compound; space group; case; functional; E_f [eV]
GeSb2O4; R-3m; neutral O vacancy, O-rich; ML-HSE06+D3; 3.2